Learned estimates of DFT results for real and hypothetical materials.

ML-r2SCAN+rVV10 run on KMg5InO7 (space group C2/c) finished: predicted band gap = 3.81 eV